# ML estimates for real and hypothetical materials (not calculations)

crystal; space group; functional; elastic constant (C66) [GPa]
Hg3Mo2Ir6Rh; P4/mmm; ML-r2SCAN; 66.3